Estimated by a model fitted to DFT

Compound, Functional, Remark, Work of separation [J/m²]
film of LaMg3(110) (Fm-3m) on NbC(100) (Fm-3m), ML-r2SCAN+rVV10, -, 1.98
film of RuB2(001) (Pmmn) on Nb5Si3(110) (I4/mcm), ML-r2SCAN+rVV10, -, 4.54
film of Tm(10-11) (P63/mmc) on CaF2(111) (Fm-3m), ML-r2SCAN+rVV10, this method failed a lab check: work of separation, 1.06
film of PdGa(100) (P213) on AlN(10-10) (P63mc), ML-r2SCAN+rVV10, this method failed a lab check: work of separation, 2.13
film of PdAs2(110) (Pa-3) on ZnGa2O4(100) (Fd-3m), ML-r2SCAN+rVV10, this method failed a lab check: work of separation, 1.22
P63/mmc Zr(10-10) on Ccce AuSn4(010), ML-r2SCAN+rVV10, -, 2.75
Pnma Ni2Si(001) on P63/mmc Pr(0001), ML-r2SCAN+rVV10, -, 3.37
film of PrPt2(111) (Fd-3m) on Re(0001) (P63/mmc), ML-r2SCAN+rVV10, -, 3.96
film of HoTl(100) (Pm-3m) on Gd2BiO2(001) (I4/mmm), ML-r2SCAN+rVV10, -, 2.96
film of VNi3(101) (I4/mmm) on Ag2BaGeS4(100) (I-42m), ML-r2SCAN+rVV10, this method failed a lab check: work of separation, 2.65
film of Cu3Au(100) (Pm-3m) on W(110) (Im-3m), ML-r2SCAN+rVV10, -, 4.72
film of MnO2(110) (P42/mnm) on PbS(100) (Fm-3m), ML-r2SCAN+rVV10, -, 0.9